| formula | symmetry | case | method | remark | result |
|---|---|---|---|---|---|
| magnesium fluoride (100) with a sodium hydride (100) overlayer | - | - | ML-r²SCAN+rVV10 with HSE06 band edges | - | hole barrier from the film into the substrate 5.49 eV |
| a-In0.7Ga0.3O1.5 on top of 1L tungsten disulfide | - | - | ML-r²SCAN with hybrid band edges | a learned potential made the glass; this method failed a lab check | conduction band discontinuity (barrier for electrons) -1.13 eV |
| junction between β-Al0.5In0.25Ga1.25O3 and β-Ga1.5In0.5O3, pseudomorphic on β-Ga2O3(010) | - | - | an ML model of a dielectric-dependent hybrid + SOC | this method failed a lab check | hole barrier from the first layer into the second layer 0.05 eV |
| divanadium carbide contact to zinc telluride (110) | - | - | ML-r²SCAN | - | energy per unit interface area 1.66 J/m^2 |
| tungsten(110)/β-gallia-type gallium oxide (010) interface | - | - | ML-r²SCAN+rVV10 with HSE06 band edges | - | n-type Schottky barrier 0.57 eV |
| NiW deposited on a-HfO2 | - | - | ML-r²SCAN | a learned potential made the glass; this method failed a lab check | gate electrode EWF 4.11 eV |
| Na6WN4 | P63mc | - | ML-r²SCAN | - | K0 56 GPa |
| amorphous SiO2/HfO2 with an oxide layer of 75% Sc and 25% B | - | - | ML-r²SCAN | a learned potential made the glass; this method failed a lab check; the HfO2 is largely crystalline | threshold-voltage change (ΔVTH) -0.127 V |
| junction between AlP0.8125As0.1875 and Ga0.4375In0.5625P, pseudomorphic on GaAs0.5P0.5(001) | - | - | ML-HSE06 + SOC | this method failed a lab check | hole barrier from the first layer into the second layer -0.56 eV |
| tetragonal Mg3Si7Sn2As8P6 | No. 122 | Si-on-P antisite (SiP) | ML-HSE | further charges may be stable | (1+/0) defect level above the top of the valence band 0.20 eV |
| orthorhombic BaMnO2(010) slab | No. 63 | - | ML-r²SCAN | - | ionization potential 2.47 eV |
| amorphous Sb6Se29Te65 | - | - | ML-r²SCAN+rVV10 | a learned potential made the glass | density 5.47 g cm⁻³ |
| NbPd3(001) contact to Cu2CdSiTe4(001) | - | - | ML-r²SCAN+rVV10 with HSE06 band edges | this method failed a lab check | n-type Schottky barrier 0.68 eV |
| CaMn4ZnF12 | Pnma | - | ML-r²SCAN+U+rVV10 | - | K0 88 GPa |
| a-SiO2/(Ca,Tm)Ox/a-HfO2 (Ca:Tm = 50:50 in the interlayer) | - | - | ML-r²SCAN | a learned potential made the glass; this method failed a lab check; the HfO2 is largely crystalline | threshold-voltage change (ΔVTH) -0.597 V |
| hafnium(0001)/ceria(110) interface | - | - | ML-r²SCAN+rVV10 with HSE06 band edges | - | n-type Schottky barrier 0.54 eV |
| rhombohedral SnSc5(10-14) slab | No. 167 | - | ML-r²SCAN | - | vacuum work function 3.27 eV |
| Ti2InAs | P63/mmc | (0001) surface | ML-RPBE | - | adsorption energy of atomic hydrogen at the GGA-RPBE level -1.15 eV |
| amorphous Ge54Hf24La22 oxide | - | - | ML-r²SCAN+rVV10 | a learned potential made the glass | Young's modulus E 85 GPa |
| junction between Sn0.125Si0.875 and Al0.5In0.5P, pseudomorphic on GaAs(001) | - | - | ML-HSE06 + SOC | this method failed a lab check | electron barrier from the first layer into the second layer 0.40 eV |
| YPt3(111) deposited on cadmium chloride (0001) | - | - | ML-r²SCAN+rVV10 | this method failed a lab check | interface separation energy 0.50 J/m^2 |
| rhombohedral MgSb2Te4 | No. 166 | neutral Sb monovacancy (VSb), under antimony-rich conditions | ML-r²SCAN+rVV10 | - | E_form 0.96 eV |
| hexagonal LaAsSe(10-12) slab | No. 180 | from the bulk band edges | ML-HSE | - | ionization potential 4.58 eV |
| La3Au deposited on a-SiO2 | - | - | ML-r²SCAN | a learned potential made the glass | unrelaxed W_sep 2.78 J/m^2 |
| hexagonal Y8Hf3Sc9Rh8 | No. 193 | - | ML-r²SCAN | - | plasma energy ħω_p 1.59 eV |
| a-SiO2/(Nd,V)Ox/a-HfO2 (Nd:V = 75:25 in the interlayer) | - | - | ML-r²SCAN | a learned potential made the glass; this method failed a lab check; the HfO2 is largely crystalline | threshold-voltage change (ΔVTH) -0.436 V |
| RbBa4Sb3O | I4/mcm | - | ML-r²SCAN and r²SCAN+rVV10 | - | high-frequency relative permittivity 6.87 |
| Tb2SiO4Te | Pbcm | - | ML-HSE | 4f levels left out | estimated energy gap 2.87 eV |
| MgIr2 contact to 3C-SiC(110) | - | - | ML-r²SCAN with HSE06 band edges | this method failed a lab check | n-type Schottky barrier 0.63 eV |
| largely disordered BeTa deposited on a-HfSiO4 | - | - | ML-r²SCAN | a learned potential made the glass; this method failed a lab check | gate electrode EWF 3.97 eV |
| WS2 homobilayer (parent space group 160) | - | - | ML-r²SCAN+rVV10 | this method failed a lab check | separation work 0.344 J/m^2 |
| tetragonal ScTaNi2Te2 | No. 122 | - | ML-r²SCAN | - | K0 118 GPa |